Neural-network predictions for possibly hypothetical materials (not calculations).

a-In₂₁Ge₂₆P₁₂Se₄₁ (at.%) by ML-r²SCAN+rVV10 (remark: a learned potential made the glass) => E-modulus 38 GPa
gallium nitride (0001)/Ca₅Sb₃ interface by ML-DFT-r2SCAN => interfacial energy γ 1.2 J m⁻²
ML indium monoselenide on a nickel (100) electrode by ML-r²SCAN+rVV10 => unrelaxed separation energy per unit area 1.9 J m⁻²
amorphous SiO2/HfO2 with an oxide layer of 50% Mo and 50% Zr by ML-DFT-r2SCAN (remark: a learned potential made the glass; this method failed a lab check; the HfO2 is largely crystalline) => Vth shift -0.18 V